Machine-learning estimates, not calculations

MgAu(111)/Cu(100) junction; estimated r²SCAN+rVV10; interfacial work of separation: 2.45 J m-2
Pm-3m KTaO3(110) on P-43m Cu3NbSe4(110); estimated r²SCAN+rVV10; interfacial work of separation: 0.93 J m-2
Pt3Sn(111) on LiGaO2(010) (β-NaFeO2 structure); estimated r²SCAN+rVV10 (remark: this method failed a lab check: a work of adhesion's change between two substrates); interfacial work of separation: 1.41 J m-2
Ta5Si3(211)/Cu(100) junction; estimated r²SCAN+rVV10; interfacial work of separation: 3.67 J m-2